Output of a DFT surrogate for possibly hypothetical materials (not calculations)

[ML-hybrid DFT (HSE06)] K2B3O4F3 (space group P212121): reflectance below the gap = 0.031
[ML-DFT (r2SCAN)] Mg15In2Mo9O36 (space group Pbcn), (010) surface: predicted gap at face = 0.9 eV
[ML-DFT (r2SCAN)] In(TeO3)F (space group P-1): elastic constant (C13) = 30 GPa
[ML-DFT (r2SCAN)] Ir₁₂Ge₃Si (space group Pmmm): net magnetic moment = 0.00 μB per atom
[ML-r2SCAN+U] SnMgWF₇ (space group P2₁/c): hole density of states mass = 11 m_e
[ML-DFT (r2SCAN)] Mo₂Ru₅Zn₃ (space group Cmcm): sunlight absorbed by an opaque piece = 37 %
[ML-r2SCAN+U] CsCeCr3NiP2O16 (space group P3m1): minimum lattice thermal conductivity = 1.2 W/(m K)
[ML-r2SCAN+rVV10] Ba₂ScGaTe₅ (space group Cmc2₁), (100) slab: predicted gap at face = 0.7 eV
[ML-r2SCAN shifted to the HSE06 gap + SOC] As2OSn2 (space group C2/m): refractive index at long wavelengths = 3.6
[ML-DFT (r2SCAN)] Sn₅Sb₄Se (space group Immm): sunlight absorbed by an opaque piece = 22 %
[ML-r2SCAN+rVV10] Pmn21 Cu3PSe4(010) on Fd-3m Si(110), fit 2: interface dipole = -0.1 eV
[ML-DFT (r2SCAN)] KAu2As4 (space group Fddd): volume = 26 Å³ per atom